Learned estimates of DFT results for real and hypothetical materials (not calculations).

Hf2V5Ni3 (space group P4/mmm), neutral V vacancy, V-rich by ML-r2SCAN -> E_form 1.86 eV
monoclinic Cs2Ga2GeTeO9 (space group P21/m) by ML-HSE06 -> εs 8.9
MgO glass by ML-r²SCAN+rVV10 (remark: a learned potential made the glass) -> E 125 GPa
GeSn (space group Cmcm) by ML-r2SCAN -> estimated band-gap energy 0.00 eV
P63/mmc MoTe2(0001) covered by I41/amd YSi2(001) by ML-r²SCAN+rVV10 (remark: this method failed a lab check) -> work of separation 0.41 J/m^2
orthorhombic NiSnO3 (nickel stannate) (space group Imm2) by ML-r2SCAN -> shear modulus of elasticity 71 GPa
monoclinic K2H2P2O6·2H2O (space group P21/c), O(i) by ML-DD-RSH-CAM (remark: further charges may be stable) -> (1+/0) level relative to the valence band maximum 3.66 eV
Pnma MoGe2(101)/I4122 CdAs2(100) interface, fit 3 by ML-r²SCAN+rVV10 with HSE06 band edges (remark: this method failed a lab check) -> barrier height ΦBn 0.12 eV
triclinic Sc3NbN4 (space group P-1) by ML-r2SCAN -> estimated band-gap energy 0.00 eV
Cc Cu2SiSe3(010) on P63mc ZnO(0001)A by ML-r²SCAN+rVV10 with HSE06 band edges -> band offset VBM(Cu2SiSe3) − VBM(ZnO) 1.88 eV
tetragonal LiInAl2Te4 (space group I-4), V(Te) by ML-HSE06 (remark: further charges may be stable) -> (0/1−) level relative to the valence band maximum 1.25 eV
monoclinic BiIn3S6 (space group P21/m) by ML-HSE06 -> high-frequency dielectric constant 8.1
Al0.375Ga0.625As0.6875P0.3125/InxAl1−xAs (x = 0.875) heterojunction, pseudomorphic on InP(001) by ML-HSE06 + spin-orbit coupling (remark: this method failed a lab check) -> band offset CBM(In0.875Al0.125As) − CBM(Al0.375Ga0.625As0.6875P0.3125) -0.62 eV
HgNO2 (space group P21/c) by ML-r²SCAN+rVV10 (remark: without LO-TO splitting) -> maximum zone-center phonon frequency (no LO-TO splitting) 1463 cm-1
monoclinic Y3CuO5 (space group P21/m) by ML-r2SCAN -> bulk modulus B0 127 GPa
tetragonal Fe5GaAl2 (space group P4/mmm) by ML-r2SCAN (remark: without LO-TO splitting) -> maximum zone-center phonon frequency (no LO-TO splitting) 346 cm-1
orthorhombic Ba3WO5Cl2 (space group Cmcm) by ML-HSE06 -> high-frequency dielectric constant 3.14
orthorhombic ZrSnO4(100) slab (space group Cmmm) by ML-r2SCAN -> E_vac − E_VBM 7.53 eV
Pm-3m MgAg(100)/R-3c CaCO3(21-34) interface by ML-r²SCAN+rVV10 with HSE06 band edges (remark: this method failed a lab check) -> barrier height ΦBn 1.85 eV
P63mc GaN(11-20) on Fm-3m Li2O(111) by ML-r²SCAN+rVV10 (remark: this method failed a lab check) -> work of separation 1.14 J/m^2
monolayer GaSe on Ag(110) by ML-r²SCAN+rVV10 with HSE06 band edges (remark: this method failed a lab check) -> barrier height ΦBn 0.53 eV
ZrTi8Si15O48 (space group P1) by ML-r2SCAN -> ε∞ (r2SCAN) 3.40
monoclinic YCuPu2S4 (space group P21/m) by ML-HSE06 -> estimated band-gap energy 0.29 eV
triclinic C11H8O3 (space group P-1), C(i) by ML-HSE06 (remark: further charges may be stable) -> (1+/0) level relative to the valence band maximum 1.19 eV